Neural-network predictions for real and hypothetical materials

We ran ML-r2SCANh on NaLa2CeS7 (P2/m) and found that its formation energy is -1.93 eV atom⁻¹.

When migration of the Ta vacancy in CrTa₄₄B₉₀ (No. 12) (path: the easiest) is calculated with ML-r2SCAN on a learned potential's paths, the activation energy for migration is 3.76 eV.

We ran ML-HSE06 + SOC on the Cd₀.₀₆₂₅Mg₀.₉₃₇₅Se₀.₉₃₇₅Te₀.₀₆₂₅/Hg₀.₃₇₅Zn₀.₃₁₂₅Mg₀.₃₁₂₅S₀.₈₇₅Te₀.₁₂₅ heterojunction grown on GaSb(001) (remark: this method failed a lab check) and found that its conduction band offset ΔE_c (positive if lower in the first layer) is -1.06 eV.

When Mo interstitial migration in bcc Mo (path: the easiest) is calculated with ML-r2SCAN on a learned potential's paths, the activation energy for migration is 0.06 eV.

We ran ML-HSE06 on ScBiO₂ (No. 166) and found that its estimated bandgap energy is 0.00 eV.

We ran ML-r2SCAN+rVV10 with HSE06 band edges on a lead(111)/TiO2-terminated cubic perovskite-structured barium titanate (001) stack and found that its n-type barrier height is 0.02 eV.

We ran ML-HSE06 + SOC on the InₓGa₁₋ₓP (x = 0.5)/GaP₁₋ₓSbₓ (x = 0.1875) heterojunction grown on Al₀.₂₅Ga₀.₇₅P(110) (remark: this method failed a lab check) and found that its conduction band offset ΔE_c (positive if lower in the first layer) is 0.13 eV.

When BiSn₂As₂F₁₅ (No. 15) is calculated with ML-r2SCAN+rVV10, the hole effective mass m_p* is 4.2 m_e.

We ran ML-r²SCAN on Cu₉V₁₂Te₈Se₁₆ (No. 12) and found that its estimated bandgap energy is 0.00 eV.

We ran ML-r2SCAN with HSE06's shift on amorphous Si-B-Al-Y-O-N (cation ratio Si:B:Al:Y = 58:18:14:10, N/(N+O) = 0.25) (remark: a learned potential made the glass; this method failed a lab check) and found that its estimated Tauc optical gap is 5.35 eV.

When calcium scandate (001) [Pnma] grown on cadmium selenide (100) [F-43m] is calculated with ML-r2SCAN+rVV10 (remark: this method failed a lab check), the interfacial work of separation is 0.74 J/m2.

We ran ML-r²SCAN on AlPd₄Y₂P₃ (No. 115) and found that its estimated bandgap energy is 0.00 eV.

When Al₇ScSb (No. 129) is calculated with ML-r²SCAN, the estimated bandgap energy is 0.00 eV.

When a dilute Rh solute in Mn (No. 194) is calculated with ML-r²SCAN, the heat of solution ΔH_sol from the pure element is -0.94 eV.

When the Cl_{O} defect in Al₂CaO₄ (No. 11) is calculated with an ML model of the study of a defect (r2SCAN, against HSE06's band edges) (remark: further charges may be stable), the mid-gap defect formation energy in the most favourable chemical-potential limit is 2.32 eV.

When Er and N on each other's sites in WEr₄N₄ (No. 129) (charge: 0) is calculated with ML-r²SCAN, the close anti-site pair energy is 9.16 eV.

When PdGe₄O₄(110) surface (No. 216) (from the bulk band edges) is calculated with ML-HSE06, the ionization potential (IP) is 5.79 eV.

We ran ML-r²SCAN on CsRbPdTeO5 (P21/m) and found that its hole effective mass m_p* is 7.6 m_e.

When a Cu₂SiS₃(010) [Cc]/lanthanum yttrium oxide (001) [Pnma] heterostructure, fit 2 is calculated with ML-r2SCAN+rVV10 with HSE06 band edges, the valence band offset ΔE_v (positive if lower in the substrate) is 2.19 eV.

When the Si₁₋ₓGeₓ (x = 0.0625)/Si₁₋ₓGeₓ (x = 0.03125) heterojunction grown on Si(001) is calculated with ML-HSE06 + SOC (remark: this method failed a lab check), the valence band offset ΔE_v (positive if lower in the second layer) is 0.03 eV.

When Pm-3m SrTiO3(110) on P63mc CdSe(11-20), fit 4 is calculated with ML-r2SCAN+rVV10 with HSE06 band edges, the valence band offset ΔE_v (positive if lower in the substrate) is -1.55 eV.

When Ni₆LiGe (No. 44) is calculated with ML-r2SCAN+rVV10, the modulus of rigidity is 79 GPa.

We ran ML-HSE06 + SOC on the InₓAl₁₋ₓP (x = 0.6875)/AlAs₁₋ₓSbₓ (x = 0.5) heterojunction grown on InAs₀.₇₅P₀.₂₅(001) (remark: this method failed a lab check) and found that its conduction band offset ΔE_c (positive if lower in the first layer) is 0.28 eV.

When Si10H10FPO3S (P-1) is calculated with ML-r2SCAN+rVV10, the electron effective mass m* is 2.12 m_e.

When C₁₁H₁₀N₂ (No. 2) is calculated with ML-r²SCAN, the modulus of rigidity is 4.76 GPa.

When WIr/H-terminated diamond(111) is calculated with ML-r2SCAN with HSE06 band edges (remark: this method failed a lab check), the n-type barrier height is 4.67 eV.

When nickel germanide/zinc sulfide (001) is calculated with ML-r²SCAN, the interface energy per unit area is 1.36 J/m2.

When amorphous SrSiTiTaOx (Sr:Si:Ti:Ta = 40:26:20:14) is calculated with ML-HSE06 (remark: a learned potential made the glass), the estimated bandgap with tail states is 4.75 eV.

When Mg₂Er/SiGe(001) is calculated with ML-r2SCAN with HSE06 band edges (remark: this method failed a lab check; 4f levels left out), the n-type barrier height is 0.30 eV.

We ran ML-r2SCAN+rVV10 with HSE06 band edges on CsAuCl₃(112) [I4/mmm] contacted by vanadium nitride (100) [Fm-3m] (remark: this method failed a lab check) and found that its n-type barrier height is 0.04 eV.

We ran ML-r²SCAN on GaCuZrY (No. 216) and found that its formation energy is -0.36 eV atom⁻¹.

When the GaAs₁₋ₓSbₓ (x = 0.1875)/InₓGa₁₋ₓAs (x = 0.3125) heterojunction grown on InP(110) is calculated with ML-HSE06 + SOC (remark: this method failed a lab check), the valence band offset ΔE_v (positive if lower in the second layer) is 0.20 eV.